ML-r²SCAN with HSE06 band edges predicts that the sodium vacancy in NaLi3Si4O10 [No. 12] (in the growth limit that most favours this defect) (remark: further charges may be stable) has a formation energy ΔE_f with the Fermi level at the center of the bandgap of 0.2 eV.
ML-r²SCAN+rVV10 with HSE06 band edges gives P on S's site in PtS2 [R-3m] (in the growth that favours it most) (remark: further charges may be stable) a formation energy ΔE_f with the Fermi level at the center of the bandgap of 1.5 eV.
ML-r²SCAN with HSE06 band edges gives a substitutional iridium impurity at the tin site in Sr2Sn [No. 62] (in the growth limit that most favours this defect) (remark: further charges may be stable) a formation energy ΔE_f with the Fermi level at the center of the bandgap of 1.3 eV.
ML-r²SCAN+rVV10 with HSE06 band edges gives a substitutional iron impurity at the antimony site in GaAl2Sb3 [No. 9] (in the growth limit that most favours this defect) (remark: further charges may be stable) a formation energy ΔE_f with the Fermi level at the center of the bandgap of 1.9 eV.
ML-r²SCAN+rVV10 with HSE06 band edges predicts that a substitutional lithium impurity at the tin site in Sn4SeS3 [No. 31] (in the growth limit that most favours this defect) (remark: further charges may be stable) has a formation energy ΔE_f with the Fermi level at the center of the bandgap of 0.1 eV.
ML-r²SCAN with HSE06 band edges gives the germanium vacancy in K6Ge2O7 [No. 14] (in the growth limit that most favours this defect) (remark: further charges may be stable) a formation energy ΔE_f with the Fermi level at the center of the bandgap of 2.9 eV.
ML-r²SCAN with HSE06 band edges predicts that a substitutional antimony impurity at the tin site in TiSnO4 [No. 8] (in the growth limit that most favours this defect) (remark: further charges may be stable) has a formation energy ΔE_f with the Fermi level at the center of the bandgap of -1.2 eV.
ML-r²SCAN+rVV10 with HSE06 band edges gives Al on Bi's site in Bi4In2S9 [P-3c1] (in the growth that favours it most) (remark: further charges may be stable) a formation energy ΔE_f with the Fermi level at the center of the bandgap of 0.5 eV.